# Neural-network predictions for real and hypothetical materials

[ML-r²SCAN+rVV10] interface between W(110) and LaB₆(111) (remark: this method failed a lab check): work of separation = 3.27 J/m²
[ML-r²SCAN+rVV10] interface between Ir(111) and Y-terminated YB₂(112̄1) (remark: this method failed a lab check): work of separation = 3.62 J/m²
[ML-r²SCAN+rVV10] interface between Pb(111) and LiYF₄(112) (remark: this method failed a lab check): work of separation = 0.26 J/m²
[ML-r²SCAN+rVV10] interface between V(110) and NiSi(210) (remark: this method failed a lab check): work of separation = 4.28 J/m²